bcc Li (110)/wurtz-stannite Cu2MgSiS4 (010) by ML-r2SCAN+rVV10 (remark: this method failed a lab check) => work of separation 0.93 J m-2
FeMn2O10N2 in P2_1/c, No. 14 by ML-r2SCAN+U and HSE06 => static dielectric constant ε0 7.9
La2Ti4Al5Sn5 in Pm-3m, neutral La vacancy, La-rich by ML-r²SCAN => formation energy 2.62 eV
R-3m Bi2GeTe4(0001) on R-3c Al2O3(0001), fit 2 by ML-r2SCAN+rVV10 (remark: this method failed a lab check) => work of separation 0.42 J m-2
GaAs0.6875Sb0.3125/In0.375Al0.625As0.375Sb0.625 heterojunction, coherently strained to (110)-oriented GaAs by ML-HSE06+SOC (remark: this method failed a lab check) => CBO (In0.375Al0.625As0.375Sb0.625 relative to GaAs0.6875Sb0.3125) -0.14 eV
Pr2Rb3SbF12 in Pna2_1, No. 33 by ML-r²SCAN => static dielectric constant ε0 9.9
amorphous Zn61Hf26S13 oxide by ML-r2SCAN+rVV10 (remark: a learned potential made the glass) => Young's modulus (Y) 96 GPa
trigonal Ho2O2Se (0001) covered by cubic KCl (100), coincidence cell 2 by ML-r2SCAN+rVV10 with HSE06 band edges (remark: 4f levels left out) => VBO (KCl relative to Ho2O2Se) -3.23 eV